This document contains no calculations or measurements, only machine-learned estimates of what each named method would give. Some random noise has been added.

As for a pair made of an Au interstitial defect and a Hf-site vacancy in ordered Hf$_{0.5}$Zr$_{0.5}$O$_{2}$ (Pc, compositionally ordered alloy), the pairing energy for neutral pair from neutral constituents (positive = bound) with surrogate HSE comes out at about 7.7 eV.
Applied to the (P(O)–Bi(O)) defect complex in alpha-quartz SiO2, surrogate HSE gives the pairing energy (isolated defects minus complex) for neutral defects as 1.5 eV.
For Tl(0001) in contact with B-terminated CuAl2-structured W<sub>2</sub>B(001) across an interface containing 8.1 atoms/nm² of F (remark: this method has passed no lab check, and failed one on pairs that react), the impurity-modified work of separation at the surrogate r2SCAN+rVV10 level of theory is 0.65 J/m^2.
Property: pairing energy (neutral defects, isolated defects minus complex); system: Y on Si's site next to interstitial O in diamond cubic Si (Fd-3m); surrogate HSE value: 1.4 eV.
Applied to the Al_Si substitutional defect at the plane of contact between a-SiO<sub>2</sub> and Si(001) (remark: an idealized interface; a learned potential made the glass), surrogate r²SCAN gives the segregation energy (minimum dopant energy over interface sites minus its energy within the semiconductor) as -0.99 eV.
For the total vacancy-dopant binding energy of a monovacancy with two As and one P substituted in its first shell in Si-I (remark: all defects neutral), surrogate HSE yields 5.36 eV.
For one C atom in an interstitial position held at a vacancy decorated with one Bi on adjacent substitutional sites in α-germanium (remark: all defects neutral), surrogate HSE gives the interstitial-to-cluster binding energy as about 3.7 eV.
Using surrogate r²SCAN, we find that the interfacial segregation energy for one Co atom in an interstitial position where TiIr (relaxed from COD 1523519) meets Si(110) (remark: an idealized interface) is -2.4 eV.
Surrogate HSE | a pair made of substitutional Se on the O site and a Ni interstitial defect in Si$_2$N$_2$O (Cmc2$_1$) | association energy for neutral pair from neutral constituents (positive if bound) | 0.6 eV
For a system consisting of the complex formed by a gold interstitial defect and sulfur replacing silicon in zinc blende Si0.5Ge0.5 (#216, ordered alloy), the surrogate HSE binding energy (positive if they attract) (between neutral defects) is 1.5 eV.
In this work, the association energy (> 0 is attractive) for neutral pair from neutral constituents for a Si-on-O substitution neighboring Zn in an interstitial position in fluorite ceric oxide at the surrogate HSE level is 1.2 eV.
